Crystal & Symmetry & System & Theory & WF [eV] \\
\hline
PtRhMnSc (210) surface & F-43m, no. 216 & - & ML-r²SCAN & 3.83 \\
Tb2Ta3Ge4 & Pnma & (210) surface & ML-r²SCAN & 3.96 \\